A fitted model's guesses:

Crystal  Space group  Case  Method  Remark  Result
MgZnSiO<sub>4</sub>  I2<sub>1</sub>2<sub>1</sub>2<sub>1</sub>  neutral vacancy on the O sublattice (V<sub>O</sub>), under oxygen-rich conditions  ML-r²SCAN+U  -  defect formation energy 5.7 eV
(11-20)-oriented MgHf<sub>2</sub>Ni<sub>3</sub> surface  P-3m1  -  ML-r²SCAN  -  surface energy per unit area 1.7 J m⁻²
Mn<sub>3</sub>Ir<sub>3</sub>Pd<sub>2</sub>  P4mm  -  ML-r²SCAN  -  ω<sub>p</sub> 3.6 eV
Ba<sub>2</sub>Sr(BO<sub>3</sub>)<sub>2</sub>  C2/m  vacancy on the O sublattice (V<sub>O</sub>)  ML-DD-RSH-CAM  further charges may be stable  (0/1−) thermodynamic transition level above the valence band edge 7.0 eV
Ba<sub>4</sub>Sr<sub>3</sub>Be<sub>9</sub>O<sub>16</sub>  Pmna  -  ML-r²SCANh  without LO-TO splitting  ω<sub>max</sub>(Γ) 1051 cm-1
Ti<sub>8</sub>V<sub>2</sub>Ir<sub>3</sub>Pt<sub>3</sub>  I4/mcm  -  ML-r²SCAN  -  formation energy per atom -0.8 eV/atom
Ni<sub>2</sub>Tl  I4<sub>1</sub>/amd  -  ML-r²SCAN, quasi-harmonic to first order  -  mean linear thermal expansion coefficient at 300 K from r2SCAN 18 ppm/°C
F-43m ZrCoBi(110) on F-43m YPtSb(110)  -  -  ML-r²SCAN+rVV10 with HSE06 band edges  -  valence band offset E<sub>v</sub>(film) − E<sub>v</sub>(substrate) -0.9 eV
Sn12SeS7F8  P4/mmm  -  ML-r²SCAN+rVV10  -  formation energy per atom -1.3 eV/atom
Cs<sub>8</sub>MgCrGaAs<sub>4</sub>S<sub>14</sub>  Imma  -  ML-HSE  -  ε<sub>∞</sub> 4.0
PdCrSnO<sub>6</sub>  P4<sub>2</sub>nm  -  ML-r²SCAN+U  -  CBM effective mass 8 m₀
(0001)-oriented Ce<sub>6</sub>RuTe<sub>2</sub> surface  P-62m  -  ML-r²SCAN  -  E<sub>vac</sub> − E<sub>F</sub> 3.0 eV
barium arsenide  Pnma  -  ML-r²SCAN+rVV10  -  formation energy per atom -1.3 eV/atom
Zn(OH)2  P212121  at 300 K  ML-r²SCAN  -  lattice thermal conductivity κ<sub>pure</sub> of isotopically pure material 6 W/m-K
silver containing dissolved zinc at 400 kelvin  -  -  ML-r²SCAN  -  free energy of grain boundary segregation -0.1 eV
Cs<sub>3</sub>K<sub>4</sub>Mn<sub>3</sub>ReOs<sub>3</sub>O<sub>23</sub>  P1  -  ML-r²SCAN  -  CBM effective mass 10 m₀